Machine-learning estimates, not calculations

According to ML-r2SCAN+rVV10, P-62m TaN(10-10) on Pmmn TaNi3(001) has an interfacial work of separation of 4.3 J/m2.
According to ML-r2SCAN+rVV10, a film of MgPd(110) on RuO2(110) has an interfacial work of separation of 2.5 J/m2.